Estimates from a network trained on simulations (not calculations)

crystal & symmetry & method & remark & result \\
\hline
diamond(111)/Mo$_{3}$P interface & - & ML-r²SCAN with HSE06 band edges & this method failed a lab check & p-type barrier height 1.14 eV \\
Cl$_{6}$CsHgTa & P312 & ML-r²SCAN + SOC & - & r2SCAN+SOC band gap 1.55 eV \\
O$_{4}$PSc (100) surface & I4$_{1}$/amd & ML-r²SCAN & - & predicted surface electronic gap 4.76 eV \\
Y6SnSe5 & C2/m & ML-r²SCAN & - & elastic stiffness C11 133 GPa \\
cubic CaSe(100) on top of antiperovskite Na$_{3}$OCl(100) & - & ML-r²SCAN+rVV10 with HSE06 band edges & - & conduction band offset E$_{c}$(CaSe) − E$_{c}$(Na$_{3}$OCl) 0.47 eV \\
GeRu2Pb2O9 & Pmn21 & ML-r²SCAN+rVV10 & - & Debye characteristic temperature 434 K \\
PbSe$_{4}$W$_{2}$ & P2$_{1}$/c & ML-r²SCAN+U and HSE06 & - & IR intensity of the most intense mode 130 km/mol \\
Ga$_{2}$Ni$_{3}$Y & P6/mmm & ML-r²SCAN & - & ρλ along the worst axis 24.5 ×10⁻¹⁶ Ω m² \\